According to ML-r2SCAN, Co2Ni8Ge (C2/m) has an elastic shear modulus of 89 GPa.